Machine-learned estimates follow: all values approximate what the named method would give, and none is a calculation or measurement. Some random noise has been added.

Entry for substitutional Be at the interface that Si(001) forms with PtGe2 (remark: an idealized interface): ML-r2SCAN bulk-to-interface transfer energy (dopant energy at the best interface site minus that in the semiconductor) = -1.7 eV.
For a single Sn atom replacing Si at the PtGe/Si(111) interface (remark: an idealized interface), the ML-r2SCAN segregation energy (best interface site versus semiconductor bulk, negative values favour pile-up) is about -0.3 eV.
For a system consisting of substitutional P at the boundary between Si(001) and a film of Ta2B (remark: an idealized interface), the ML-r2SCAN segregation energy (minimum dopant energy over interface sites minus its energy within the semiconductor) is -0.6 eV.
Method: ML-r2SCAN; property: interface segregation energy (lowest-energy interface site minus semiconductor bulk site); structure: the Sb/Ge(001) interface with the Sb-on-Ge substitution (remark: an idealized interface); value: -0.84 eV.
ML-r2SCAN predicts the best-site segregation energy for Al on a host lattice site at the boundary between Si(111) and a film of Lu (remark: an idealized interface) to be -1.02 eV.
